Machine-learning estimates, not calculations

According to ML-r2SCAN+rVV10, ScAlN2(010) [wurtzite (10-10)] on top of InP(110) has a work of separation of 1.18 J/m².

At the ML-r2SCAN+rVV10 level, Pm-3m Sr3SnO(110) on Pm-3m NdHg(100) shows a work of separation of 1.4 J/m².

At the ML-r2SCAN+rVV10 level, RuAl(100) on top of Ti2O3(11-20) shows a work of separation of 3.57 J/m².

At the ML-r2SCAN+rVV10 level, Pnma ZrPtGe(101) on P63/mmc Ti3SiC2(0001) shows a work of separation of 4.27 J/m².

According to ML-r2SCAN+rVV10, Pt2Si(101) on top of BaBr2(100) (remark: this method failed a lab check: work of separation) has a work of separation of 0.53 J/m².

At the ML-r2SCAN+rVV10 level, ScB12(110) on top of Ru7B3(11-20) shows a work of separation of 4.89 J/m².

According to ML-r2SCAN+rVV10, Pd(110) on top of ZnF2(110) (remark: this method failed a lab check: work of separation) has a work of separation of 0.8 J/m².

According to ML-r2SCAN+rVV10, Ba3Nb2O8(0001) on top of cubic GeTe(110) has a work of separation of 0.34 J/m².

At the ML-r2SCAN+rVV10 level, Al(100) on top of Na2O(110) (remark: this method failed a lab check: work of separation) shows a work of separation of 1.49 J/m².

According to ML-r2SCAN+rVV10, Pt3Sn(111) on PdCoO2(01−12) (delafossite structure) (remark: this method has passed no lab check, and failed one on pairs that react) has a work of separation of 1.85 J/m².

At the ML-r2SCAN+rVV10 level, PtCoO2(01-12) on top of TmTl(111) shows a work of separation of 3.2 J/m².

According to ML-r2SCAN+rVV10, LaInO3(100) on top of InGaAs2(100) [zincblende (110)] has a work of separation of 1.31 J/m².

According to ML-r2SCAN+rVV10, CoB(001) on top of hexagonal Co(10-11) has a work of separation of 4.36 J/m².

At the ML-r2SCAN+rVV10 level, TiO(20-1) on top of PrOI(001) (remark: this method failed a lab check: work of separation) shows a work of separation of 0.54 J/m².

At the ML-r2SCAN+rVV10 level, Tb(10-11) on top of Hf2N2S(0001) (remark: this method failed a lab check: work of separation) shows a work of separation of 2.97 J/m².

According to ML-r2SCAN+rVV10, Fe(110) on an antifluorite-type Li2O(111) substrate (remark: this method failed a lab check: a work of adhesion's change between two substrates) has a work of separation of 0.77 J/m².

According to ML-r2SCAN+rVV10, NiAl(110) on top of NdOCl(001) (remark: this method failed a lab check: work of separation) has a work of separation of 0.26 J/m².

At the ML-r2SCAN+rVV10 level, Pm-3m SrMg(100) on I-4 Zr3Te(100) shows a work of separation of 2.03 J/m².

At the ML-r2SCAN+rVV10 level, Ce(111) on a fluorite-type PbF2(111) substrate (remark: this method failed a lab check: a work of adhesion's change between two substrates) shows a work of separation of 1.7 J/m².

At the ML-r2SCAN+rVV10 level, WC(10-10) on top of NiMnSb(110) shows a work of separation of 3.14 J/m².

At the ML-r2SCAN+rVV10 level, RbLuO2(0001) on top of cubic CdSe(110) shows a work of separation of 0.31 J/m².

At the ML-r2SCAN+rVV10 level, TiSi(001) on top of RbIO3(11-20) (remark: this method failed a lab check: work of separation) shows a work of separation of 2.38 J/m².

At the ML-r2SCAN+rVV10 level, Al(111) on a Fe2P-type Pd2Si(10−11) substrate (remark: this method has passed no lab check, and failed one on pairs that react) shows a work of separation of 2.71 J/m².

According to ML-r2SCAN+rVV10, hexagonal La(0001) on top of Ta(110) has a work of separation of 2.85 J/m².

According to ML-r2SCAN+rVV10, PaIr3(100) on top of c-BN(100) (remark: this method failed a lab check: work of separation) has a work of separation of 3.3 J/m².

According to ML-r2SCAN+rVV10, LuIr2(111) on top of Tm(0001) has a work of separation of 4.44 J/m².

At the ML-r2SCAN+rVV10 level, AlO2H(100) on top of BaZnOS(010) shows a work of separation of 0.36 J/m².

According to ML-r2SCAN+rVV10, Au(111) on a matlockite-type BiOCl(001) substrate (remark: this method failed a lab check: a work of adhesion's change between two substrates) has a work of separation of 0.42 J/m².

At the ML-r2SCAN+rVV10 level, HoHg(110) on top of tetragonal YSi2(001) shows a work of separation of 2.13 J/m².

According to ML-r2SCAN+rVV10, PtSn(10-10) on top of WSi2(101) has a work of separation of 2.28 J/m².

According to ML-r2SCAN+rVV10, MgF2(110) on top of KPrO2(0001) has a work of separation of 0.34 J/m².

At the ML-r2SCAN+rVV10 level, BaPd(010) on top of HfSe2(0001) (remark: this method failed a lab check: work of separation) shows a work of separation of 1 J/m².